Estimates for ideal, clean interfaces

[estimated r²SCAN+rVV10] YPt3(110)/Hf3Si2(110): work of separation = 5.68 J/m²
[estimated r²SCAN+rVV10] ScB2(11-20)/Ra(110): work of separation = 1.65 J/m²
[estimated r²SCAN+rVV10] Sc(0001) on Pd2Si(0001) (Fe2P structure) (remark: this method has passed no lab check, and failed one on pairs that react): work of separation = 3.75 J/m²
[estimated r²SCAN+rVV10] hexagonal YSi2(10-10)/Ti2GaC(0001): work of separation = 3.62 J/m²
[estimated r²SCAN+rVV10] YCuS2(001)/Bi2O2Se(101): work of separation = 0.53 J/m²
[estimated r²SCAN+rVV10] ScAs(100)/Ag3PO4(100) (remark: this method failed a lab check: work of separation): work of separation = 1.61 J/m²
[estimated r²SCAN+rVV10] Bi2Te3(0001)/Tb2O2Te(101): work of separation = 0.43 J/m²
[estimated r²SCAN+rVV10] PtGe(011)/SnO2(101) (remark: this method failed a lab check: work of separation): work of separation = 1.33 J/m²
[estimated r²SCAN+rVV10] CsCl(100)/TlBr(100): work of separation = 0.6 J/m²
[estimated r²SCAN+rVV10] Nb3Ge(100)/HfSi(210): work of separation = 3.82 J/m²
[estimated r²SCAN+rVV10] SrMg2As2(0001)/AlP(111)B: work of separation = 0.69 J/m²
[estimated r²SCAN+rVV10] P6/mmm AlB2(0001) on Immm K2PtS2(001) (remark: this method failed a lab check: work of separation): work of separation = 0.49 J/m²
[estimated r²SCAN+rVV10] SrF2(111)/Bi2Te2S(0001): work of separation = 0.27 J/m²
[estimated r²SCAN+rVV10] MgPdF6(01-12)/rhombohedral LaAlO3(10-14): work of separation = 1.65 J/m²
[estimated r²SCAN+rVV10] Pm-3m RuAl(100) on I41/amd Sn(100): work of separation = 4.37 J/m²
[estimated r²SCAN+rVV10] R-3m KPrS2(0001) on Fm-3m HfO2(111): work of separation = 0.3 J/m²
[estimated r²SCAN+rVV10] PrMg(100)/ScGe2(010): work of separation = 2.83 J/m²
[estimated r²SCAN+rVV10] Cmce Bi2TeO6(010) on C2/c LaNbO4(010): work of separation = 1.66 J/m²
[estimated r²SCAN+rVV10] P63/mmc NiAs(10-10) on C2/m CuAl(11-2): work of separation = 2 J/m²
[estimated r²SCAN+rVV10] ZrB12(111)/MoSe2(0001) (remark: this method failed a lab check: work of separation): work of separation = 0.41 J/m²
[estimated r²SCAN+rVV10] Te(10-10)/AgAlS2(101): work of separation = 0.45 J/m²
[estimated r²SCAN+rVV10] C2/m TaAs2(20-1) on P-3m1 CaMg2Bi2(10-11) (remark: this method failed a lab check: work of separation): work of separation = 0.8 J/m²
[estimated r²SCAN+rVV10] Y(0001)/CeO2(111) (remark: this method failed a lab check: a work of adhesion's change between two substrates): work of separation = 3.07 J/m²
[estimated r²SCAN+rVV10] YNi2(111)/MnAl(201): work of separation = 3.18 J/m²
[estimated r²SCAN+rVV10] LaYO3(100)/CoCr2O4(110): work of separation = 2.82 J/m²
[estimated r²SCAN+rVV10] Fe(110)/TiAl-terminated Ti3AlC(001) (remark: this method has passed no lab check, and failed one on pairs that react): work of separation = 3.77 J/m²
[estimated r²SCAN+rVV10] P-6m2 LiPd(0001) on F-43m GaSb(110) (remark: this method failed a lab check: work of separation): work of separation = 1.67 J/m²
[estimated r²SCAN+rVV10] Ta2N(0001)/Ag3Sn(100): work of separation = 3.46 J/m²
[estimated r²SCAN+rVV10] SrPd5(0001)/SrMg2Bi2(0001) (remark: this method failed a lab check: work of separation): work of separation = 2.45 J/m²
[estimated r²SCAN+rVV10] PbTe(100)/MgTe2(100): work of separation = 0.34 J/m²
[estimated r²SCAN+rVV10] P-6m2 MoP(10-11) on P63/mmc Ti2AlN(0001): work of separation = 4.87 J/m²
[estimated r²SCAN+rVV10] Pd2Si(11-21)/HgIn(01-12): work of separation = 1.79 J/m²